crystal	space group	theory	intraband plasma frequency [eV]
Ga2PrSi2	No. 139	ML-DFT-r2SCAN	6.2
Y2ScCo3Ni2Ru4C3	I4mm	ML-DFT-r2SCAN	2.6
Ni2InAl3Ca5Ge4	No. 59	ML-DFT-r2SCAN	2.5
Mn4Co3Sn3Sb2Rh2	No. 216	ML-DFT-r2SCAN	4.2
CrPd5Y12	No. 71	ML-DFT-r2SCAN	1.6
U8C3Se3Te	No. 166	ML-DFT-r2SCAN	1.5
IrRu3	No. 221	ML-DFT-r2SCAN	9.2
NiTaSi3	No. 63	ML-DFT-r2SCAN	3.5
La8Te24Ir3Ru11Rh4	No. 148	ML-DFT-r2SCAN	1.4
Ce2Zn3PPt8	No. 38	ML-DFT-r2SCAN	2.7
Hf12Mo9As4P8Au3	No. 38	ML-DFT-r2SCAN	2.3
Ag2RhMg8	No. 12	ML-DFT-r2SCAN	5.7
AlPtPdNi	No. 216	ML-DFT-r2SCAN	4.4
Ru2Ir3Sr5O15	No. 160	ML-DFT-r2SCAN	1.2
Mo5Pt3	Cmmm	ML-DFT-r2SCAN	4.8
Rh3Zr2Ca	No. 59	ML-DFT-r2SCAN	3.6